{"compound": "amorphous Ta41Te29Ni20Si10 oxide", "method": "ML-r²SCAN+rVV10", "remark": "a learned potential made the glass", "modulus of elasticity [GPa]": 72}
{"compound": "amorphous Ti22Te62Se16", "method": "ML-r²SCAN+rVV10", "remark": "a learned potential made the glass", "modulus of elasticity [GPa]": 24.5}
{"compound": "amorphous Zn58Co32Ca10 oxynitride with 16% N", "method": "ML-r²SCAN+rVV10", "remark": "a learned potential made the glass", "modulus of elasticity [GPa]": 88}
{"compound": "amorphous Fe54Si38Mg8 oxide", "method": "ML-r²SCAN+rVV10", "remark": "a learned potential made the glass", "modulus of elasticity [GPa]": 78}